At the ML-r2SCAN level, a-SiTaAlOxNy (Si:Ta:Al = 49:40:11, O:N = 78:22) (remark: a learned potential made the glass) shows a predicted bandgap with tail states of 2.7 eV.
According to ML-r2SCAN+rVV10, a-Hf0.59Al0.22Zn0.19O1.7 (remark: a learned potential made the glass) has a Young modulus of 142 GPa.
According to ML-r2SCAN, WIr3 deposited on Si(110) has an interface energy E_int of 0.2 J/m².
At the ML-HSE06 level, EuTh(BO3)2 in Pmc21 (remark: without LO-TO splitting) shows an ω_max(Γ) of 1383 1/cm.